Approximate values from a learned model for known or invented materials (not first-principles results):

| Crystal | Symmetry | Method | E_f [eV/atom] |
|---|---|---|---|
| Cu6InAl | Pmm2 | ML-DFT-r2SCAN | -0.08 |
| monoclinic Pd₈Re₃Al₄ScSr₄ | Pm, monoclinic | ML-DFT-r2SCAN | -0.54 |